Estimates for ideal, clean interfaces

Within ML-estimated r²SCAN+rVV10, I4/mmm SrGa4(112) on Im-3m Na(110) is found to have a work of separation of 0.88 J/m².
Within ML-estimated r²SCAN+rVV10, RbI (110) (Fm-3m) with a TiSi2 (021) (Cmcm) overlayer (remark: this method failed a lab check: work of separation) is found to have a work of separation of 0.37 J/m².
Within ML-estimated r²SCAN+rVV10, ZnGa2O4 (100) (Fd-3m) with an YB2 (11-20) (P6/mmm) overlayer (remark: this method failed a lab check: work of separation) is found to have a work of separation of 3.47 J/m².
Fm-3m TbTe(100) on Cmcm TiSi2(001) was studied in ML-estimated r²SCAN+rVV10, where its work of separation equals 1.24 J/m².
Within ML-estimated r²SCAN+rVV10, C2/m Ta2Te3(20-1) on Cmcm Nb2B3(010) is found to have a work of separation of 1.6 J/m².
Within ML-estimated r²SCAN+rVV10, CoSi2 (111) (Fm-3m) with a Cu3Sn (100) (Pmmn) overlayer is found to have a work of separation of 2.4 J/m².
Within ML-estimated r²SCAN+rVV10, Nb3Pt (110) (Pm-3n) with an Ag (111) (Fm-3m) overlayer is found to have a work of separation of 2.89 J/m².
P21/m ZrS3(001) on R-3 ZnSnF6(01-12) was studied in ML-estimated r²SCAN+rVV10, where its work of separation equals 0.18 J/m².
CuInSe2 (103) (I-42d) with a CoGa (110) (Pm-3m) overlayer was studied in ML-estimated r²SCAN+rVV10 (remark: this method failed a lab check: work of separation), where its work of separation equals 1.48 J/m².
Within ML-estimated r²SCAN+rVV10, Fm-3m VN(100) on P63/mmc Cr2AlC(10-10) is found to have a work of separation of 1.59 J/m².
P4/nmm SmSF(001) on Fd-3m Si(111) was studied in ML-estimated r²SCAN+rVV10, where its work of separation equals 1.28 J/m².
Within ML-estimated r²SCAN+rVV10, CoSi (110) (P213) with a ThN (100) (Fm-3m) overlayer is found to have a work of separation of 2.34 J/m².
Within ML-estimated r²SCAN+rVV10, BaMg2P2 (10-11) (P-3m1) with a ZrSi (111) (Cmcm) overlayer (remark: this method failed a lab check: work of separation) is found to have a work of separation of 1.04 J/m².
LaNbO4 (010) (C2/c) with a PtCoO2 (0001) (R-3m) overlayer was studied in ML-estimated r²SCAN+rVV10 (remark: this method failed a lab check: work of separation), where its work of separation equals 2.04 J/m².
InGaAs2 (100) (P-4m2) [zincblende (110)] with an AlAs (110) (F-43m) overlayer was studied in ML-estimated r²SCAN+rVV10, where its work of separation equals 1.68 J/m².
Within ML-estimated r²SCAN+rVV10, Ga4GeO8 (20-1) (C2/m) with a WSe2 (0001) (P63/mmc) overlayer is found to have a work of separation of 0.29 J/m².